{"compound": "MgIn6Sb4Se4", "space_group": "P-42m", "method": "ML-r2SCAN+rVV10", "formation energy [eV per atom]": -0.49}
{"compound": "Re2Tc3Pt5N10", "space_group": "Pnma", "method": "ML-r²SCAN", "formation energy [eV per atom]": -0.09}
{"compound": "Ag4Co12Nb3Zn3", "space_group": "F-43m, no. 216", "method": "ML-r²SCAN", "formation energy [eV per atom]": 0.08}
{"compound": "MoN2Zr", "space_group": "C2/m, no. 12", "method": "ML-DFT-LDA", "formation energy [eV per atom]": -1.32}
{"compound": "BaCd2MgPt4", "space_group": "R-3m, no. 166", "method": "ML-r²SCAN", "formation energy [eV per atom]": -0.60}
{"compound": "H3P2Y3", "space_group": "R-3m, no. 166", "method": "ML-SCAN", "formation energy [eV per atom]": -1.24}
{"compound": "InO3Sc", "space_group": "C2/m, no. 12", "method": "ML-r2SCAN+rVV10", "formation energy [eV per atom]": -2.86}
{"compound": "FeGe2RhY2", "space_group": "Pmc21, no. 26", "method": "ML-r²SCAN", "formation energy [eV per atom]": -0.79}
{"compound": "Ag3Ga9La", "space_group": "C2/m, no. 12", "method": "ML-r²SCAN", "formation energy [eV per atom]": -0.12}
{"compound": "Ge2O6Sn", "space_group": "C2, no. 5", "method": "ML-HSE", "formation energy [eV per atom]": -1.57}
{"compound": "AgCu3GaZn", "space_group": "R-3, no. 148", "method": "ML-r²SCAN", "formation energy [eV per atom]": -0.02}
{"compound": "rutile-type iron dioxide", "method": "ML-r²SCAN", "formation energy [eV per atom]": -1.39}
{"compound": "Zn9Be2Mn2As2Se10", "space_group": "Cmcm", "method": "ML-r2SCAN+rVV10", "formation energy [eV per atom]": -0.72}
{"compound": "Sn(OH)Br", "space_group": "R-3", "method": "ML-r2SCAN+rVV10", "formation energy [eV per atom]": -1.05}
{"compound": "Ca2RhZn3", "space_group": "P63/mmc, no. 194", "method": "ML-r²SCAN", "formation energy [eV per atom]": -0.41}
{"compound": "Ba3CaH2S3", "space_group": "P4/mmm", "method": "ML-r²SCAN", "formation energy [eV per atom]": -1.81}
{"compound": "AgCl4Sc", "space_group": "Cmmm, no. 65", "method": "ML-r²SCAN", "formation energy [eV per atom]": -1.82}
{"compound": "Pt2RhSr8", "space_group": "C2/m, no. 12", "method": "ML-r²SCAN", "formation energy [eV per atom]": -0.42}
{"compound": "Ce3La4Se8", "space_group": "P1, no. 1", "method": "ML-r2SCAN+rVV10", "formation energy [eV per atom]": -2.20}
{"compound": "Ba3ZnGa2O4F6", "space_group": "P-1", "method": "ML-r²SCAN", "formation energy [eV per atom]": -3.10}
{"compound": "manganese antimonate", "space_group": "Pnnm, no. 58", "method": "ML-r2SCAN+U", "formation energy [eV per atom]": -1.76}
{"compound": "CrPtTe2", "space_group": "R-3m, no. 166", "method": "ML-r²SCAN", "formation energy [eV per atom]": -0.30}
{"compound": "NbZn6Zr2", "space_group": "P6/mmm, no. 191", "method": "ML-r²SCAN", "formation energy [eV per atom]": -0.27}
{"compound": "Pd17Se10S5", "space_group": "P-6m2", "method": "ML-r²SCAN", "formation energy [eV per atom]": -0.34}